Properties predicted by machine learning for known or invented materials (not calculations)

According to ML-r2SCAN meta-GGA, Y3Zr3Ni8Ge4 [Cm] has an interband ε<sub>2</sub> at 1 eV of 30.4.
At the ML-r2SCAN meta-GGA level, Ag<sub>8</sub>ZnIn<sub>2</sub> [C2/m, No. 12] shows an interband ε<sub>2</sub> at 1 eV of 24.5.
At the ML-r2SCAN meta-GGA level, Zr<sub>3</sub>Ir<sub>4</sub>Ge<sub>2</sub>Si<sub>2</sub> [Immm, No. 71] shows an interband ε<sub>2</sub> at 1 eV of 19.2.
According to ML-r2SCAN meta-GGA, MgAu<sub>4</sub>Bi [P6/mmm, No. 191] has an interband ε<sub>2</sub> at 1 eV of 42.0.
According to ML-r²SCAN+rVV10, PtSn<sub>2</sub>Bi<sub>2</sub>Se<sub>2</sub> [C2/m, No. 12] has an interband ε<sub>2</sub> at 1 eV of 20.4.
According to ML-r2SCAN meta-GGA, ScZr2NbO [P4/mmm] has an interband ε<sub>2</sub> at 1 eV of 36.3.
At the ML-r2SCAN meta-GGA level, Sr2Pt6GeAs [R3m] shows an interband ε<sub>2</sub> at 1 eV of 25.2.
According to ML-r2SCAN meta-GGA, Sc<sub>2</sub>Mg<sub>2</sub>C [R-3m, No. 166] has an interband ε<sub>2</sub> at 1 eV of 36.0.
According to ML-r2SCAN meta-GGA, La21Sc14Ni7Pt31 [Pmn21] has an interband ε<sub>2</sub> at 1 eV of 34.2.
According to ML-r2SCAN meta-GGA, HfPd [Immm, No. 71] has an interband ε<sub>2</sub> at 1 eV of 37.6.
At the ML-r2SCAN meta-GGA level, Mg<sub>6</sub>AgIn<sub>2</sub> [C2/m, No. 12] shows an interband ε<sub>2</sub> at 1 eV of 60.
At the ML-r2SCAN meta-GGA level, Au<sub>2</sub>VSb [I4/mmm, No. 139] shows an interband ε<sub>2</sub> at 1 eV of 40.7.
At the ML-r2SCAN meta-GGA level, Ca<sub>4</sub>In<sub>3</sub>Ga<sub>3</sub>NiPd<sub>2</sub> [P312, No. 149] shows an interband ε<sub>2</sub> at 1 eV of 29.2.
According to ML-r2SCAN meta-GGA, Pd<sub>15</sub>Bi [P-6m2, No. 187] has an interband ε<sub>2</sub> at 1 eV of 54.1.
According to ML-r2SCAN meta-GGA, C<sub>2</sub>Ni<sub>7</sub>Ga [P-4m2, No. 115] has an interband ε<sub>2</sub> at 1 eV of 39.9.
According to ML-r2SCAN meta-GGA, Sr<sub>3</sub>Ga<sub>3</sub>Zn<sub>8</sub> [Immm, No. 71] has an interband ε<sub>2</sub> at 1 eV of 47.0.
According to ML-r2SCAN meta-GGA, Sr<sub>3</sub>Zn<sub>2</sub>Si<sub>4</sub> [C2/m, No. 12] has an interband ε<sub>2</sub> at 1 eV of 11.4.
According to ML-r2SCAN meta-GGA, LiZr2Pd2Ni2 [C2/m] has an interband ε<sub>2</sub> at 1 eV of 29.8.
At the ML-r2SCAN meta-GGA level, Ag<sub>2</sub>Au<sub>3</sub>Zn<sub>2</sub> [Immm, No. 71] shows an interband ε<sub>2</sub> at 1 eV of 31.4.
According to ML-r2SCAN meta-GGA, Ni<sub>6</sub>RuGa [Fmmm, No. 69] has an interband ε<sub>2</sub> at 1 eV of 60.
According to ML-r2SCAN meta-GGA, La<sub>2</sub>SiGeIr [P-42m, No. 111] has an interband ε<sub>2</sub> at 1 eV of 25.4.
At the ML-r2SCAN meta-GGA level, Y<sub>5</sub>As<sub>2</sub>Pt<sub>2</sub>Rh [Pm, No. 6] shows an interband ε<sub>2</sub> at 1 eV of 19.1.
At the ML-r2SCAN meta-GGA level, Bi4Se [Fdd2] shows an interband ε<sub>2</sub> at 1 eV of 50.1.
At the ML-r2SCAN meta-GGA level, ScBa<sub>2</sub>Al<sub>4</sub> [Immm, No. 71] shows an interband ε<sub>2</sub> at 1 eV of 22.9.